orthorhombic Nb₅Si₄ (Pnma); ML-GGA-PBEsol; rigidity modulus 94 GPa
tetragonal BaCd₂WN₄ (I4̄); ML-r²SCAN; rigidity modulus 32.1 GPa
monoclinic C₄H₁₀Cl₂N₁₀Zn (C2/c); ML-r2SCAN+rVV10; rigidity modulus 8.8 GPa
triclinic Mg₈In₃TiSbTe₁₁ (P1); ML-r2SCAN+rVV10; rigidity modulus 12.1 GPa
hexagonal Zr₄SnPb₂Se (P6̄m2); ML-r²SCAN; rigidity modulus 44.3 GPa
CsN8 (P6222); ML-r²SCAN; rigidity modulus 4.85 GPa
rhombohedral NaPu₃Br₈ (R3̄m); ML-r2SCAN+rVV10; rigidity modulus 8.9 GPa
trigonal HfSb₃W₂O₁₂ (P3m1); ML-r²SCAN; rigidity modulus 51 GPa
monoclinic Co₅Bi₆As₂O₁₇ (C2/c); ML-r²SCAN; rigidity modulus 38.7 GPa
tetragonal Al₁₀Si₂O₁₉ (P4̄m2); ML-r²SCAN; rigidity modulus 109 GPa
monoclinic Sr₃Mg₇Tl₄ (C2/m); ML-r²SCAN; rigidity modulus 21.1 GPa
triclinic C₁₀In₈MnCl₂I₂N₂ (P1̄); ML-r2SCAN+rVV10; rigidity modulus 16.3 GPa